Estimates, from a fitted model

# ML-estimated band gap E_g [electron volts]; ML-estimated shear modulus μ [GPa]; ML-estimated volume per atom [Å^3]; ML-estimated melting point [K]
CaCu2GeS4: 2.48 25.4 20.1 1200
Cd1.94P2Zn1.06: 0.93 27.3 20.7 1100
Bi4GeSi2O12: 4.04 45.6 14.21 1400
Hg2SrBaO4: 3.24 16.8 20.5 1400
Na6N2H2O9: 4.19 14.6 11.83 640
MnBaCu2S4: 1.21 24.8 20.5 1200
CrSc(BiO3)2: 1.90 65 12.78 1700
GeS0.1Se0.9 (space group Pnma): 1.22 20.0 22.7 860
Zn1.2Mg1.8P2: 1.75 38.8 18.72 1600
Sr4V6SiNi6O27: 2.23 46.9 12.10 1600
Li2Y4Mn3Co2O15: 1.59 72 10.87 1700
CsNbSe1.2S0.8O7: 3.79 21.9 16.68 1100
Ag2In1.2Al0.8Te3Se: 1.48 15.3 29.9 1100
C12Se (space group R-3m): 2.24 52 10.55 1500
Mg3Ag2Sn2S8: 2.23 21.2 21.9 1200
K6Ag9GeSb9Se23: 1.60 10.4 27.7 800